Properties predicted by machine learning for real and hypothetical materials (not simulated directly).

We ran ML-r²SCAN+U on Ni$_2$Ag$_2$O$_5$ (Fmmm) and found that its estimated bandgap is 0.00 eV.